Surrogate-model predictions for known or invented materials (not first-principles results):

## Zn2Ti3O8 (P4332), Li on Zn's site, in the growth that favours it most
ML-r2SCAN with HSE06 band edges results
remark: further charges may be stable
defect formation energy with E$_{F}$ halfway between the VBM and CBM: 0.66 eV